Neural-network predictions for known or invented materials (not simulated directly).

Calculations on ZnAl4As4Te (#82) (temperature: 300) with ML-r2SCAN meta-GGA yield an isotope-pure κ_ph at T = 300 K, averaged over directions (BTE, r2SCAN) of 21.2 W/m-K.
With ML-r2SCAN+U, we obtain for NaMnPdO4 (#74) (at 300 K) a phonon thermal conductivity of the isotopically pure crystal of 13.3 W/m-K.
Calculations on ZnSnWO6 (R-3c) (at 300 K) with ML-r2SCAN+U yield a phonon thermal conductivity of the isotopically pure crystal of 4.9 W/m-K.
With ML-r2SCAN meta-GGA, we obtain for CaGaO(ScO3) (#156) (at 300 K) a phonon thermal conductivity of the isotopically pure crystal of 8.7 W/m-K.
Calculations on Ba3Fe2Ni3SeO12 (#146) (at 300 K) with ML-r2SCAN+U yield a phonon thermal conductivity of the isotopically pure crystal of 3.9 W/m-K.
Calculations on Gd7Cu16TaO32 (#1) (at 300 K) with ML-r2SCAN+U yield a phonon thermal conductivity of the isotopically pure crystal of 6.2 W/m-K.
With ML-r2SCAN+D4, we obtain for Na2LiZn3B3S9 (#36) an isotope-pure κ_ph at T = 300 K, averaged over directions (BTE, r2SCAN) of 1.36 W/m-K.
With ML-r2SCAN meta-GGA, we obtain for ScGeNbO6 (#102) (at 300 K) a phonon thermal conductivity of the isotopically pure crystal of 9.2 W/m-K.